Crystal, Symmetry, Case, Theory, Remark, Result
SmTaB4(11-24) surface, #191, -, ML-r²SCAN+rVV10, -, specific surface energy 2.77 J/m²
amorphous zinc magnesium hafnium oxide (Zn0.45Mg0.31Hf0.24O1.24), -, -, ML-DFT (r2SCAN), a learned potential made the glass, zero-frequency dielectric constant 14.1
SmAgTe2, #113, point defect V_Ag, ML-r²SCAN with HSE06 band edges, further charges may be stable; 4f levels left out, (0/-1) acceptor level above the valence band 0.00 eV
V2Mo2O11, #12, -, ML-r²SCAN+U, -, ΔEf -2.05 eV atom⁻¹
Sc4Co3Rh, Pmmm, (001) surface, ML-DFT (r2SCAN), -, specific surface energy 1.90 J/m²
ZnIn2SiP4, #7, point defect V_P, ML-hybrid DFT (HSE06), further charges may be stable, (0/-1) acceptor level above the valence band 1.25 eV
amorphous Al49Ti38La13 oxide, -, -, ML-r²SCAN+rVV10, a learned potential made the glass, formation energy relative to the pure elements -3.35 eV atom⁻¹
BaMgGa4H4F12, #2, -, ML-hybrid DFT (HSE06), -, estimated band gap Eg 6.30 eV
Ru, #194, dilute limit of Mn doping, ML-DFT (r2SCAN), -, dissolution energy from the elemental solute 0.14 eV
Sc3Co on amorphous ZrO2, -, -, ML-DFT (r2SCAN), a learned potential made the glass; this method failed a lab check, EWF 3.58 eV
amorphous Si71Sr17Sc12 oxynitride with 22% N, -, -, ML-DFT (r2SCAN), a learned potential made the glass, estimated gap with tail states 3.49 eV
Y2Se2S, Ibam, -, ML-r²SCAN and r²SCAN+rVV10, -, static k value 19.3
HfTe2 contact to BiOI monolayer, -, -, ML-r²SCAN+rVV10 with HSE06 band edges, this method failed a lab check, n-type Schottky barrier 0.05 eV
Fe2SeO6, #162, temperature: 300, ML-DFT (r2SCAN), -, "Tr(κL)/3 of the isotopically pure material at room temperature (BTE, r2SCAN functional) 15.2 W/(m·K)"
Ac(OH)S, P3m1, -, ML-DFT (r2SCAN), -, electronic dielectric constant 4.33
In0.8Ga0.2O1.5 gate dielectric on WSe2 monolayer, -, -, ML-r²SCAN with hybrid band edges, a learned potential made the glass; this method failed a lab check, CBO (In0.8Ga0.2O1.5 relative to WSe2) -1.52 eV